Predictions of a model fitted to DFT for real and hypothetical materials (not calculations):

Calculations on hexagonal MnSe$_{6}$W$_{3}$ in P6$_{3}$22 with ML-r2SCAN yield a d ln M/d ln V of 0.3.
Calculations on La3SiSb in Cmmm with ML-r²SCAN+rVV10 yield a Fermi-level density of states g(E$_{F}$) in the presence of SOC of 0.56 per eV per atom.
With ML-r2SCAN, we obtain for monoclinic CaGaTi$_{4}$ in C2/m a DFT+SOC formation energy of -0.1 eV atom⁻¹.
With ML-r2SCAN, we obtain for orthorhombic CoMgSc in Cmcm a DOS at E$_{F}$ of 0.46 per eV per atom.
With ML-r2SCAN, we obtain for orthorhombic Cu$_{2}$PS$_{3}$ in P2$_{1}$2$_{1}$2$_{1}$ a density-of-states mass of conduction electrons of 3 m_0.
Calculations on orthorhombic DyNa$_{2}$O$_{8}$PW in Ibca with ML-r²SCAN shifted to the HSE06 gap yield an ideal solar cell efficiency η (thickness L = 0.5 μm, direct absorption) of 0 %.
With ML-r2SCAN, we obtain for tetragonal Fe$_{12}$InNb$_{3}$Pd$_{6}$W$_{4}$ in P4/mmm an ω$_{p}$,max of 3.5 eV.
Calculations on triclinic strontium pyrophosphate (Sr$_{2}$P$_{2}$O$_{7}$) in P-1 with ML-r2SCAN yield an ionic dielectric constant of 6.
Calculations on monoclinic La$_{6}$P$_{3}$SSi$_{2}$ in C2/m with ML-r²SCAN+rVV10 yield an average speed of sound of 3.0 km s⁻¹.
Calculations on monoclinic Li$_{3}$O$_{13}$TiW$_{3}$ in C2/c with ML-r2SCAN yield a N(E$_{F}$) of 0.25 per eV per atom.
With ML-r²SCAN+rVV10 shifted to the HSE06 gap, we obtain for Se6H12O2 in P-1 a 589 nm refractive index of 2.2.
Calculations on tetragonal O$_{2}$TaY$_{2}$ in I4/mmm with ML-r²SCAN+rVV10 yield a N(E$_{F}$) of 0.34 per eV per atom.